Machine-learning estimates for materials that may not exist:

formula, symmetry, case, method, remark, result
non-crystalline Si0.72Y0.28O0.93N0.62, -, -, an ML model of a learned potential, -, mass per unit volume 3.48 g/cc
non-crystalline Ge45Sb19Se36 (at.%), -, -, ML-r2SCAN meta-GGA, a learned potential made the glass, static relative permittivity εr 25.2
rhombohedral GaInSe3, R-3c, temperature: 300 K, ML-r2SCAN meta-GGA, -, isotopically pure lattice thermal conductivity 1.83 W/mK
non-crystalline Ge14P5Te81 (at.%), -, -, ML-r2SCAN with HSE06's shift, a learned potential made the glass; this method failed a lab check, predicted Tauc gap 0.57 eV
monoclinic silver aluminate (AgAlO2), P21/m, -, ML-r2SCAN+rVV10, -, hole effective mass 1.45 m₀
non-crystalline Ga2O3-SnO2-In2O3 (molar ratio 29.9:50.7:19.4), -, -, ML-r2SCAN meta-GGA, a learned potential made the glass, static relative permittivity εr 14.0
triclinic NiSb3O6, P-1, temperature: 300 K, ML-r2SCAN+U, -, isotopically pure lattice thermal conductivity 1.87 W/mK
W(110) on ZrO2(001) (tetragonal zirconia structure), -, -, ML-r2SCAN+rVV10 with HSE06 band edges, -, electron barrier height 1.37 eV
tetragonal germanium dioxide (GeO2), P42/mnm, "O diffusion via vacancies, ion charge: -2, path: the easiest", ML-r2SCAN on a learned potential's paths, -, diffusion barrier 1.76 eV
non-crystalline Nb41Ag20Te39 (at.%), -, -, ML-r2SCAN meta-GGA, a learned potential made the glass, static relative permittivity εr 22.6
Fm-3m ThN(111) on R-3 Pd20Te7(10-11), -, -, ML-r2SCAN+rVV10, this method failed a lab check, W_sep 3.71 J/m2
film of Cu3Sn(021) [Pmmn] on SiO2(001) [P43212], -, -, ML-r2SCAN+rVV10 with HSE06 band edges, this method failed a lab check, electron barrier height 3.62 eV